| formula | symmetry | method | predicted band gap [eV] |
|---|---|---|---|
| Sc2AlN3 | P-3m1, trigonal | ML-HSE06 hybrid DFT | 1.8 |
| Ra2Tl2Si4S11 | P-4, tetragonal | ML-HSE06 hybrid DFT | 3.5 |
| CoBe11Si4 | R-3m, rhombohedral | ML-HSE06 hybrid DFT | 0.0 |
| Cs8KLi3Au3Br21 | P-1 | ML-HSE06 hybrid DFT | 1.9 |